Please note that all values here are machine-learned estimates of the indicated method's results, not actual calculations or measurements. Some random noise has been added.

Result for substitutional sulfur at the junction of tungsten digermanide and silicon(001) (remark: an idealized interface), ML-r2SCAN level, segregation energy per dopant atom: -1.95 eV.
The ML-r2SCAN number for the interfacial segregation energy of germanium at a site normally held by Si at the interface between chromium (bcc) and silicon(001) (remark: an idealized interface) is -0.1 eV.
ML-r2SCAN predicts the segregation energy (best interface site versus semiconductor bulk, negative values favour pile-up) for the Ru_i defect at the buried interface of niobium digermanide-covered silicon(111) (remark: an idealized interface) to be about -2.42 eV.
For sulfur at a site normally held by Si at the interface of ScPd3 on silicon(111) (remark: an idealized interface), we find the ML-r2SCAN segregation energy to be about -1.9 eV.
The ML-r2SCAN functional places the solute segregation energy (energy with the dopant at its preferred interface site less that with it in the semiconductor) for the Hf3Si2/silicon(111) heterointerface hosting the B_Si substitutional defect (remark: an idealized interface) at -1.1 eV.
The ML-r2SCAN prediction for the interface segregation energy of Ta5B6 (relaxed from COD 1511648) on silicon(110) with one gold atom in an interstitial position at the interface (remark: an idealized interface) is -2.8 eV.
ML-r2SCAN puts the solute segregation energy (energy with the dopant at its preferred interface site less that with it in the semiconductor) for the C_Si substitutional defect at the interface of silicon(111) with an overlayer of antimony (remark: an idealized interface) at 0.1 eV.
The ML-r2SCAN result for the energy of segregation (dopant at the optimal interface site minus dopant in the semiconductor) of an extra nitrogen atom between lattice sites where LaGa2 meets silicon(110) (remark: an idealized interface) is about -2.3 eV.
